These calculated values have been blurred a little, so none is exact

- bulk 2H-tungsten diselenide, interstitial Zn diffusion, charge state 0: approximate r²SCAN (0 0 1) in-plane migration barrier 1.08 eV